Neural-network predictions for possibly hypothetical materials.

With ML-DFT-r2SCAN, we obtain for BaNb2O4 (Pbcm) a Poisson ratio of 0.310.
With ML-DFT-r2SCAN, we obtain for MgMnN2 (I-4) a permittivity at 633 nm (ε2) of 9.0.
With ML-r²SCAN+rVV10, we obtain for C16H18INO2 (P21) a cohesive energy of 4.80 eV/atom.
With ML-DFT-r2SCAN, we obtain for orthorhombic calcium metaplumbate (at 300 K) a lattice thermal conductivity of 2.80 W/(m K).